Machine-learning estimates, not calculations

1. tetragonal ZrO$_2$ (P4$_2$/nmc, #137), Fe$_\text{i}$ diffusion, q=+3: ML-predicted DFT-r2SCAN migration barrier 2.22 eV
2. AlN, nearest-neighbor Be$_\text{Al}$–Na$_\text{i}$ pair: surrogate DFT-HSE06 pairing energy (positive if bound) for (Be$_\text{Al}$-Na$_\text{i}$) (q = 0) from Be$_\text{Al}$ (q = -1) + Na$_\text{i}$ (q = +1) 1.12 eV
3. Si2N2O (Cmc21), C on N's site next to Zr on Si's site: ML-DFT-HSE06 pairing energy (positive if bound) for Fermi level at the conduction band minimum -1.69 eV
4. HfZrO4 (Pc), Al on Zr's site next to As on Hf's site, an ordered alloy: surrogate DFT-HSE06 (remark: shallow levels aren't counted) charge-state transition level (2-/0) referenced to the VBM 3.58 eV
5. α-quartz SiO$_2$, nearest-neighbor V$_\text{Si}$–Cu$_\text{i}$ pair: ML-predicted DFT-HSE06 (remark: shallow levels aren't counted) charge-state transition level (3-/2-) referenced to the VBM 5.64 eV
6. 2H-MoS2 (P63/mmc), B on Mo's site next to Lu on Mo's site: ML-predicted DFT-HSE06 pairing energy (positive if bound) for neutral defects 0.82 eV
7. MgO, nearest-neighbor As$_\text{Mg}$–O$_\text{Mg}$ pair: ML-estimated DFT-HSE06 pairing energy (positive if bound) for (As$_\text{Mg}$-O$_\text{Mg}$) (q = -4) from As$_\text{Mg}$ (q = -1) + O$_\text{Mg}$ (q = -3) 1.56 eV
8. ordered zinc-blende In$_{0.5}$Ga$_{0.5}$As (P$\bar{4}$m2, #115), Hf$_\text{i}$ diffusion, q=+2: ML-DFT-r2SCAN migration barrier 1.15 eV
9. β-Si3N4 (P63/m), Zn on Si's site next to Zr on Si's site: surrogate DFT-HSE06 (remark: shallow levels aren't counted) charge-state transition level (-/0) referenced to the VBM 0.82 eV
10. ZnGaInO$_4$ (P2/m, #10), nearest-neighbor La$_\text{Ga}$–Mg$_\text{Zn}$ pair, alloy with ordered site occupancy: ML-predicted DFT-HSE06 (remark: shallow levels aren't counted) charge-state transition level (0/+) referenced to the VBM 0.31 eV
11. monoclinic HfO2 (P21/c), Sn on Hf's site next to interstitial H: ML-DFT-HSE06 (remark: shallow levels aren't counted) charge-state transition level (-/+) under the CBM 1.79 eV
12. alpha-CaF$_2$, nearest-neighbor V$_\text{F}$–Li$_\text{i}$ pair: surrogate DFT-HSE06 (remark: shallow levels aren't counted) charge-state transition level (0/+) referenced to the VBM 7.2 eV
13. HfSiO$_4$ (I4$_1$/amd, #141), nearest-neighbor B$_\text{Hf}$–Br$_\text{O}$ pair: surrogate DFT-HSE06 pairing energy (positive if bound) for (B$_\text{Hf}$-Br$_\text{O}$) (q = +2) from B$_\text{Hf}$ (q = +1) + Br$_\text{O}$ (q = +1) 2.09 eV
14. ZnTe, diffusion of tellurium-site fluorine via tellurium vacancies, q=+1: estimated DFT-r2SCAN migration barrier 1.96 eV
15. GaN, nearest-neighbor Cl$_\text{N}$–W$_\text{Ga}$ pair: ML-predicted DFT-HSE06 pairing energy (positive if bound) for neutral defects 0.94 eV
16. cubic Y$_2$O$_3$ (Ia$\bar{3}$, #206), nearest-neighbor C$_\text{O}$–F$_\text{i}$ pair: surrogate DFT-HSE06 pairing energy (positive if bound) for (C$_\text{O}$-F$_\text{i}$) (q = +5) from C$_\text{O}$ (q = +6) + F$_\text{i}$ (q = -1) 2.36 eV